Predictions of a model fitted to DFT for known or invented materials (not first-principles results)

We ran ML-r²SCAN on the interchange of one Ba atom and one Y atom in BaY₂Ga₃ (space group P4/mmm, #123) (charge: 0) and found that its E_f (close antisite pair) is 1.17 eV.
We ran ML-r2SCAN+rVV10 on the interchange of one S atom and one Te atom in TeS (space group P1, #1) (charge: 0) and found that its E_f (close antisite pair) is 0.01 eV.
We ran ML-r²SCAN on the interchange of one Se atom and one Ru atom in RuSe₂ (space group P4₂/mnm, #136) (charge: 0) and found that its E_f (close antisite pair) is 4.93 eV.
We ran ML-r²SCAN on the interchange of one In atom and one Ge atom in Ge₂InY (space group P6₃/mmc, #194) (charge: 0) and found that its E_f (close antisite pair) is 0.78 eV.